Approximate values from a learned model for materials that may not exist (not calculations)

40.4TeO2·35.1ZnO·18.1ZrO2·6.4Al2O3 glass was studied in ML-r2SCAN+rVV10 (remark: a learned potential made the glass), where its Young's modulus equals 71 GPa.
Within ML-r2SCAN+rVV10, Ge40Sb44Se16 glass (remark: a learned potential made the glass) is found to have a Young's modulus of 41.0 GPa.
72.6ZrO2·22.1HfO2·5.3La2O3 glass was studied in ML-r2SCAN+rVV10 (remark: a learned potential made the glass), where its Young's modulus equals 133 GPa.
amorphous Ge47As6Se35Te12 was studied in ML-r2SCAN+rVV10 (remark: a learned potential made the glass), where its Young's modulus equals 30.3 GPa.
B0.5Al0.5O0.766N0.49 glass was studied in ML-r2SCAN+rVV10 (remark: a learned potential made the glass), where its Young's modulus equals 133 GPa.
Si0.85Mg0.15O0.222N1.085 glass was studied in ML-r2SCAN+rVV10 (remark: a learned potential made the glass), where its Young's modulus equals 215 GPa.
In15As33Sb17Se35 glass was studied in ML-r2SCAN+rVV10 (remark: a learned potential made the glass), where its Young's modulus equals 29.4 GPa.
Within ML-r2SCAN+rVV10, amorphous La69Ti22Al9 oxide (remark: a learned potential made the glass) is found to have a Young's modulus of 88 GPa.
Within ML-r2SCAN+rVV10, Ge15Sb22Se63 glass (remark: a learned potential made the glass) is found to have a Young's modulus of 16.8 GPa.
Within ML-r2SCAN+rVV10, Ge17As5Te15Se63 glass (remark: a learned potential made the glass) is found to have a Young's modulus of 14.4 GPa.
Within ML-r2SCAN+rVV10, 29.1La2O3·50.7SiO2·20.1Ta2O5 glass (remark: a learned potential made the glass) is found to have a Young's modulus of 77 GPa.
amorphous Hf54Co46 oxide was studied in ML-r2SCAN+rVV10 (remark: a learned potential made the glass), where its Young's modulus equals 130 GPa.
As6Sb35Te59 glass was studied in ML-r2SCAN+rVV10 (remark: a learned potential made the glass), where its Young's modulus equals 20.6 GPa.
Zr0.72Hf0.28O1.021N0.653 glass was studied in ML-r2SCAN+rVV10 (remark: a learned potential made the glass), where its Young's modulus equals 153 GPa.
Within ML-r2SCAN+rVV10, 30.5Y2O3·58.2PbO·11.3Na2O glass (remark: a learned potential made the glass) is found to have a Young's modulus of 50.3 GPa.
Within ML-r2SCAN+rVV10, Ga23Se19S58 glass (remark: a learned potential made the glass) is found to have a Young's modulus of 20.6 GPa.
non-crystalline Co57W43 (1.805 g/cm3) was studied in ML-r2SCAN+rVV10 (remark: a learned potential made the glass), where its Young's modulus equals 181 GPa.
Within ML-r2SCAN+rVV10, 70.6La2O3·12.8Al2O3·16.5HfO2 glass (remark: a learned potential made the glass) is found to have a Young's modulus of 86 GPa.
Si0.65Zr0.18Hf0.17O1.263N0.491 glass was studied in ML-r2SCAN+rVV10 (remark: a learned potential made the glass), where its Young's modulus equals 118 GPa.
49.1Al2O3·32.7B2O3·18.2TiO2 glass was studied in ML-r2SCAN+rVV10 (remark: a learned potential made the glass), where its Young's modulus equals 108 GPa.
Within ML-r2SCAN+rVV10, amorphous Hf78Zr22 oxynitride with 41% N (remark: a learned potential made the glass) is found to have a Young's modulus of 161 GPa.
Within ML-DFT-r2SCAN, non-crystalline Zr61Fe29Ni10 (remark: a learned potential made the glass; the modulus is about 15% above a fully relaxed glass's) is found to have a Young's modulus of 73 GPa.
Within ML-r2SCAN+rVV10, 36.1Al2O3·35.4HfO2·28.6TiO2 glass (remark: a learned potential made the glass) is found to have a Young's modulus of 149 GPa.
Within ML-r2SCAN+rVV10, 62Al2O3·38In2O3 glass (remark: a learned potential made the glass) is found to have a Young's modulus of 132 GPa.
non-crystalline Co58Fe33B9 was studied in ML-DFT-r2SCAN (remark: a learned potential made the glass; the modulus is about 15% above a fully relaxed glass's), where its Young's modulus equals 160 GPa.
Within ML-DFT-r2SCAN, amorphous Fe71P17Zr12 (remark: a learned potential made the glass; the modulus is about 15% above a fully relaxed glass's) is found to have a Young's modulus of 138 GPa.
amorphous W49Ba27Na24 oxide was studied in ML-r2SCAN+rVV10 (remark: a learned potential made the glass), where its Young's modulus equals 35.3 GPa.
non-crystalline Cu74Ni14Zr12 was studied in ML-DFT-r2SCAN (remark: a learned potential made the glass; the modulus is about 15% above a fully relaxed glass's), where its Young's modulus equals 97 GPa.
Within ML-r2SCAN+rVV10, Zr0.8La0.2O1.135N0.51 glass (remark: a learned potential made the glass) is found to have a Young's modulus of 127 GPa.
77.3SiO2·12.9Al2O3·9.8Lu2O3 glass was studied in ML-r2SCAN+rVV10 (remark: a learned potential made the glass), where its Young's modulus equals 79 GPa.
Within ML-r2SCAN+rVV10, Ge65B16Te19 glass (remark: a learned potential made the glass) is found to have a Young's modulus of 65 GPa.
47.3HfO2·21.2La2O3·19.4MgO·12.1TiO2 glass was studied in ML-r2SCAN+rVV10 (remark: a learned potential made the glass), where its Young's modulus equals 110 GPa.